Estimates, from a fitted model

Table. ML-estimated formation enthalpy [eV/atom].
CoBi 0.10
Ba4Y3Se8Br -2.26
Pt21Sn2Si6 -0.60
Fe3Bi2 [Fm-3m] 0.14
B2Te5Se4 -0.09
B5Pb3 0.20
V0.15Cr1.83Se3 -0.71
Ag3Sb2Au -0.02